# Values estimated by a neural network for real and hypothetical materials

ML-r²SCAN run on S₈SnZr₄ (space group R3̄m) finished: G-modulus = 30 GPa
ML-r2SCAN+rVV10 run on FeInS2 (space group Ibam) finished: bulk elastic modulus = 31 GPa
ML-HSE06 run on Pt₂S₃Sr(101) surface (space group P4₁2₁2), from the bulk band edges finished: valence band maximum below the vacuum level = 5.1 eV
ML-HSE06 run on AgAl₂CuSe₄ (space group I4̄), Cu vacancy (V_Cu) (remark: further charges may be stable) finished: trap level Et − Ev (0/-) = 0.1 eV
ML-r2SCAN+D3 run on melt-quenched amorphous As₀.₁₄Te₀.₁₂S₀.₇₄ (remark: a learned potential made the glass) finished: predicted Eg excluding tail states = 1.7 eV
ML-r²SCAN run on BC₁₅Mg₃₂ (space group Im3̄m) finished: room-temperature resistivity = 39 μΩ-cm
ML-r²SCAN run on Mo₂NaO₅(100) surface (space group C2/m) finished: electron work function = 2.9 eV
ML-r²SCAN run on BeEuGd₂O₅(110) surface (space group P2₁/c) finished: E_surf = 1.2 J m-2
ML-r²SCAN run on Rb₃SiTe₃(201̄) surface (space group C2/m) finished: E_surf = 0.2 J m-2
an ML model of the study of a defect (r2SCAN, against HSE06's band edges) run on FeGeOTe (space group P2₁2₁2₁), S substitutional on Te (S_Te) (remark: further charges may be stable) finished: E_f(defect) at EF = (EV + EC)/2 for the most favorable chemical potentials = 0.2 eV
ML-r²SCAN run on CuO₆P₂ (space group R32) finished: bulk elastic modulus = 65 GPa
ML-r2SCAN+rVV10 run on C₄H₇OIrICl (space group P1̄) finished: mh = 6 m0